Estimated by a model fitted to DFT

wurtzite AlN, extra Cr atom between lattice sites next to the Fe-on-Al substitution / ML-HSE06 / energy gain upon Fe_Al(0) + Cr_i(+3) → Fe_Al–Cr_i(+3) 0.28 eV
m-ZrO2, Mn_Zr-W_Zr pair / estimated HSE06 / binding energy (attraction positive) for Mn_Zr(+1) + W_Zr(+2) → Mn_Zr–W_Zr(+3) -0.12 eV
molybdenite (MoS2) (P63/mmc), complex of C on the Mo site and a Na atom occupying a Mo site / surrogate HSE06 / pair binding energy at total charge -3 0.95 eV
α-quartz SiO2 (P3221), first-neighbour pair formed by Li substituting for Si and a single Fe interstitial / surrogate HSE06 (remark: shallow levels aren't counted) / location of ε(+1/0) above the valence band edge 2.48 eV
germanium, Ag_Ge-V_Ge pair / estimated HSE06 (remark: shallow levels aren't counted) / transition level for -1/-2 relative to the VBM 0.46 eV
quartz-type GeO2, Mn_Ge-Li_i complex / ML-predicted HSE06 (remark: shallow levels aren't counted) / energy of the +2/+1 transition above the valence band top 1.33 eV
h-BN (P63/mmc), nearest-neighbour configuration of W substituting for B and Zn on the B sublattice / estimated HSE06 / pair binding energy at total charge +2 2.19 eV
monoclinic HfO2 (P21/c), complex of an interstitial Ni atom and K occupying one Hf site at nearest-neighbour separation / surrogate HSE06 / binding energy of the pair in charge state +2 1.23 eV
tetragonal SrTiO3, nearest-neighbour configuration of the Te-on-O substitution and the Sn_Sr substitutional defect / ML-estimated HSE06 (remark: shallow levels aren't counted) / thermodynamic charge transition level (+2/0) from the valence band 2.69 eV
α-Al2O3 (R-3c), Be_Al-Cl_i complex / surrogate HSE06 (remark: shallow levels aren't counted) / ε(+3/+2) − E_V 0.05 eV
4H-SiC, Au_Si-Be_Si pair / ML-HSE06 (remark: shallow levels aren't counted) / ε(-2/-3) measured down from the conduction band edge 1.32 eV
wurtzite GaN, Li on Ga's site next to Mo on Ga's site / ML-HSE06 (remark: shallow levels aren't counted) / transition level below conduction band (0/-1) 0.76 eV
Si-I, extra, interstitial Mn atom next to an O atom at an interstitial site / estimated HSE06 / pair binding energy (Mn_i(+1) + O_i(0) → Mn_i–O_i(+1)) 0.83 eV
bixbyite In2O3 (Ia-3), Zr on the In site next to a Mn_i interstitial / ML-predicted HSE06 (remark: shallow levels aren't counted) / ε(+4/+3) referenced to the valence band edge 0.92 eV
diamond (C), substitutional Sc on the C site immediately neighbouring Ti on the C sublattice / ML-predicted HSE06 / pair binding energy for a Fermi level at the conduction band's bottom -0.16 eV
Hf0.5Zr0.5O2 in hafnia's polar orthorhombic form, with Hf and Zr in alternate (001) planes, Ti at a site normally held by Zr adjacent to the La-on-Hf substitution / surrogate HSE06 (remark: shallow levels aren't counted) / transition level above valence band (0/-1) 0.84 eV
hexagonal La2O3 (P-3m1), first-neighbour pair formed by an extra Be atom between lattice sites and the Sn-on-La substitution / ML-HSE06 (remark: shallow levels aren't counted) / thermodynamic +3/+1 level above the valence band 3.31 eV
litharge-type SnO, Li on Sn's site next to Lu on Sn's site / estimated HSE06 (remark: shallow levels aren't counted) / thermodynamic charge transition level (0/-1) from the valence band 0.14 eV
HfSiO4 (I41/amd), P on the O site paired with a O vacancy [-1], zircon-type / ML-predicted HSE06 / migration energy 4.13 eV
zinc-blende ZnSe, I_Se–V_Se pair, q = +3 / ML-predicted r2SCAN / hopping barrier for long-range diffusion 1.67 eV
rutile SnO2 (P42/mnm), 1NN complex of a single Ag atom replacing Sn with Ti occupying one Sn site / surrogate HSE06 / binding energy (positive if they attract) (between neutral defects) 0.66 eV
orthorhombic Si2N2O, Ca_Si-V_N pair / ML-predicted HSE06 / Fermi-level-dependent binding energy at the conduction band's bottom -0.67 eV
wurtzite ZnO, S on O's site next to interstitial Na / ML-predicted HSE06 / fixed-charge binding energy for S_O(0) + Na_i(+1) → S_O–Na_i(+1) 0.11 eV
β-Ga2O3, complex of interstitial gallium and a Li_i interstitial / ML-estimated HSE06 / E_B (neutral) -0.02 eV